Estimates for ideal, clean interfaces

| Crystal | Method | Remark | Work of separation [J/m²] |
|---|---|---|---|
| CoSi<sub>2</sub> (111) [Fm-3m] on Ti<sub>2</sub>O (10-10) [P-3m1] | ML-predicted r²SCAN+rVV10 | - | 4.31 |
| CaMgC<sub>2</sub>O<sub>6</sub> (10-14) [R-3] on BeSiN<sub>2</sub> (010) [Pna2<sub>1</sub>] | ML-predicted r²SCAN+rVV10 | - | 0.78 |
| Mo(110) on KMgF3(110) (cubic perovskite structure) | ML-predicted r²SCAN+rVV10 | this method failed a lab check: a work of adhesion's change between two substrates | 0.73 |
| NbTe<sub>2</sub> (20-1) [C2/m] on CaCrO<sub>4</sub> (100) [I4<sub>1</sub>/amd] | ML-predicted r²SCAN+rVV10 | this method failed a lab check: work of separation | 0.33 |
| P63/mmc Hf(0001) on Im-3m W(110) | ML-predicted r²SCAN+rVV10 | - | 5.04 |
| DyH<sub>2</sub> (110) [Fm-3m] on Sn (101) [I4<sub>1</sub>/amd] | ML-predicted r²SCAN+rVV10 | - | 1.22 |
| Nb<sub>3</sub>B<sub>4</sub> (001) [Immm] on NaH (100) [Fm-3m] | ML-predicted r²SCAN+rVV10 | this method failed a lab check: work of separation | 1.02 |
| Pm-3m NdCd(100) on Pnma Cr3C(001) | ML-predicted r²SCAN+rVV10 | - | 3.62 |
| Nb<sub>2</sub>GaC (0001) [P6<sub>3</sub>/mmc] on Cr<sub>3</sub>C<sub>2</sub> (001) [Pnma] | ML-predicted r²SCAN+rVV10 | - | 5.04 |
| Hf<sub>2</sub>S (0001) [P6<sub>3</sub>/mmc] on ZrSiO<sub>4</sub> (100) [I4<sub>1</sub>/amd] | ML-predicted r²SCAN+rVV10 | this method failed a lab check: work of separation | 2.12 |
| Pnnm Zr2Se(100) on Pbam Ti9Se2(100) | ML-predicted r²SCAN+rVV10 | - | 3.19 |
| Fm-3m PbTe(110) on Fm-3m KCl(110) | ML-predicted r²SCAN+rVV10 | - | 0.54 |